Estimates, from a fitted model

TlPbCl3 has an ML-estimated melting temperature that is 609 kelvin.
Eu1.4Rb0.6 (Im-3m) has an ML-estimated Poisson coefficient that is 0.23.
Tl2Fe2SnTeSe4 has an ML-estimated band gap that is 0.87 electron-volts.
Sr2NiS2Br2 (I4/mmm) has an ML-estimated cell parameter a that is 4.823 Å.